Estimates, from a fitted model

Columns: ML-estimated Debye temperature θ_D [kelvins]; ML-estimated thermal conductivity [W/(m K)]
Ni(RhSn)6 = 306 16.8
Nb7B8Co3 = 685 30.2
Sr2.17Zn0.83GeAs2Se8 = 207 0.58
Nb0.58V0.42 = 293 21.1
Sr0.9Eu0.1RuSi3 = 369 6.8
BaNdCsSe3 = 181 1.17
Ca3Pr2Si3O12 = 530 2.36
AlAgMnFeZr = 347 4.58
Sr2AlPt2 = 222 6.5
SrMgAsF = 354 3.16
RbRu2O2 = 261 4.42
Hf0.1Zr0.9Zn2 = 329 19.0
Ta2S3 = 306 4.79
InS4 = 209 1.76
BeAg2GeSe4 = 217 0.62
CrSe3 = 228 2.48
YGeAg (P6_3mc) = 337 2.49
Ca3Ni4Ge4 = 337 21.3
TbTi4Al10V6 = 523 9.6
MnRhSe3 = 245 2.05